# A fitted model's guesses

Formula, Symmetry, System, Method, Remark, Result
Mg3PAs, P3m1, -, ML-r2SCAN+rVV10, -, formation enthalpy -0.8 eV per atom
LuPtIn₂, Cmcm, "neutral In vacancy (V(In)), In-rich", ML-r2SCAN meta-GGA, -, formation energy 1.6 eV
Sc/GaSb (001), -, -, ML-r2SCAN meta-GGA, -, γ_int -2.0 J/m²
LiTa3Te4, Cmmm, (010) surface, ML-r2SCAN+rVV10, -, electron work function 3.9 eV
"film of tetragonal K₂HgO₂ (001) on tetragonal CuInSe₂ (110), fit 2", -, -, ML-r2SCAN+rVV10, this method failed a lab check, work of separation per unit area 0.2 J/m²
amorphous Cu77W15Ni6Si2, -, -, ML-r2SCAN meta-GGA, a learned potential made the glass, formation energy E_f 0.2 eV per atom
CaMoO₄, I4₁/amd, "(101) slab, from the bulk band edges", ML-r2SCAN meta-GGA, -, IP 6.7 eV
Y(SeO3)Cl, Pnma, -, ML-r2SCAN meta-GGA, without LO-TO splitting, highest-frequency Γ mode without LO–TO splitting 877 cm^-1
SrTiN2, P4/nmm, -, ML-r2SCAN meta-GGA, -, r2SCAN electronic dielectric constant 7.1
NdCu₂O₄, C2/c, -, ML-HSE06 hybrid DFT, -, optical permittivity ε_opt 6.0
Hf(0001) on LaPO4(010) (monazite structure), -, -, ML-r2SCAN+rVV10, this method failed a lab check, interface separation energy 1.2 J/m²
amorphous Ta75Al21La4 oxide, -, -, ML-r2SCAN meta-GGA, a learned potential made the glass, estimated band gap E_g including band-tail states 3.7 eV
"Fm-3m HoAs(100) on R-3c Ga2O3(0001), fit 2", -, -, ML-r2SCAN+rVV10 with HSE06 band edges, this method failed a lab check; 4f levels left out, Schottky barrier Φ_n 0.7 eV
"amorphous Si-C (42 at.% C, balance Si, mass density 2.315 g cm⁻³)", -, -, ML-r2SCAN+rVV10, a learned potential made the glass, Young's modulus 162 GPa
CuNiC₄, C2/c, -, ML-HSE06 hybrid DFT, -, estimated VBM–CBM gap 0.2 eV
Y₂CS, P6₃/mmc, at 300 K, ML-r2SCAN meta-GGA, -, lattice thermal conductivity without isotope scattering 11 W/m-K
SrMgMnF₆, P3̄1c, -, ML-r2SCAN+U and HSE06, -, static relative permittivity 7
MgGa₂Se₄, I4̄2m, -, ML-r2SCAN+rVV10, -, effective hole mass 0.9 mₑ
amorphous W₀.₁₈As₀.₀₇Sb₀.₂₁Te₀.₅₄, -, -, ML-r2SCAN with HSE06's shift, a learned potential made the glass; this method failed a lab check, estimated Tauc band gap 0.9 eV
SrLa2Ni15P6, Pmmn, -, ML-HSE06 hybrid DFT, -, estimated VBM–CBM gap 0.0 eV
PbTiO₃–KTa₀.₅Nb₀.₅O₃ heterointerface on LaAl₀.₅Ga₀.₅O₃(001), -, -, an ML model of a dielectric-dependent hybrid with spin–orbit coupling, this method failed a lab check, VBO (first layer relative to the second layer) 1.4 eV
amorphous Zn₀.₇P₀.₁₈Ga₀.₁₂O₁.₃₃, -, -, ML-r2SCAN+rVV10, a learned potential made the glass, formation energy E_f -1.9 eV per atom
Ca₁₂PdRu₃O₂₄, P4/mmm, (001) slab, ML-r2SCAN meta-GGA, -, γ_surf 0.7 J/m²
Al0.1875Ga0.8125As0.0625P0.9375/In0.8125Al0.1875As0.25P0.75 on GaAs(110), -, -, ML-HSE06 with spin–orbit coupling, this method failed a lab check, CBO (second layer relative to the first layer) -0.1 eV
Ba₆ZrTi₃Ge₂O₁₈, P1, (011̄) slab, ML-r2SCAN+rVV10, -, γ_surf 1.2 J/m²
amorphous Y₀.₅₆Ta₀.₄₁Ti₀.₀₃O₁.₉₃, -, -, ML-r2SCAN meta-GGA, a learned potential made the glass, estimated band gap E_g including band-tail states 3.9 eV
MgCrPt2, P4/mmm, -, ML-r2SCAN meta-GGA, -, formation enthalpy -0.6 eV per atom
Li₂CN₂, I4/mmm, interstitial H atom (Hᵢ), ML-HSE06 hybrid DFT, further charges may be stable, (1-/0) defect level above the top of the valence band 3.1 eV
amorphous SiO2/HfO2 with an oxide layer of 75% Po and 25% V, -, -, ML-r2SCAN meta-GGA, a learned potential made the glass; this method failed a lab check; the HfO2 is largely crystalline, ΔV_th -0.86 V
I-42d AgAlS2(101) on Cmcm Ca3NbN3(010), -, -, ML-r2SCAN+rVV10 with HSE06 band edges, -, VBO (film relative to the substrate) -1.7 eV
BaYCuSe₃, Cmcm, "V(Cu) migration, ion charge: 1, path: the easiest", ML-HSE06 on a learned potential's paths, -, migration energy barrier 1.6 eV
cubic ScPd₃ (110)/cubic Sc₂O₃ (100), -, -, ML-r2SCAN+rVV10 with HSE06 band edges, this method failed a lab check, Schottky barrier Φ_n 1.6 eV